Calculated results with some random noise added

| compound | symmetry | system | theory | result |
|---|---|---|---|---|
| diamond cubic Si | Fd-3m | Ga on Si's site next to Se on Si's site | approximate HSE | binding energy (positive if they attract) (Ga_Si(-1) + Se_Si(+1) → Ga_Si–Se_Si(0)) 0.93 eV |
| 4H-carborundum | - | H_i | approximate HSE | transition level below conduction band (+1/-1) 1.73 eV |